CsPrTe2 in No. 166, (12-32) surface plane
functional: ML-r2SCAN+rVV10
surface energy per unit area: 0.4 J m-2

LaRhPtIr3 in No. 187, (10-10) surface plane
functional: ML-DFT-r2SCAN
surface energy per unit area: 2.0 J m-2

Lu2MgSnWSe4O4 in No. 44, (103) surface plane
functional: ML-r2SCAN+U+rVV10
surface energy per unit area: 0.7 J m-2

Sc2AsTe in No. 194, (10-11) surface plane
functional: ML-DFT-r2SCAN
surface energy per unit area: 0.9 J m-2

PrGa2N3 in Cmc21, (100) surface
functional: ML-DFT-r2SCAN
surface energy per unit area: 1.3 J m-2

Zn2CrSbO6 in P21/m, (101) surface
functional: ML-r2SCAN+U
surface energy per unit area: 1.3 J m-2

Sc2CrB6 in No. 55, (010) surface plane
functional: ML-DFT-r2SCAN
surface energy per unit area: 3.2 J m-2

MgCu4Sn-type GdMgNi4, (211) surface plane
functional: ML-DFT-r2SCAN
surface energy per unit area: 1.8 J m-2

SrBeF4 in P21/c, (11-1) surface
functional: ML-DFT-r2SCAN
surface energy per unit area: 0.5 J m-2

SrZn2Al2 in I4/mmm, (310) surface
functional: ML-DFT-r2SCAN
surface energy per unit area: 1.0 J m-2

MgBeAl4Si2N8 in P1, (130) surface
functional: ML-DFT-r2SCAN
surface energy per unit area: 2.2 J m-2

YSc2 in P6/mmm, (10-11) surface
functional: ML-DFT-r2SCAN
surface energy per unit area: 1.1 J m-2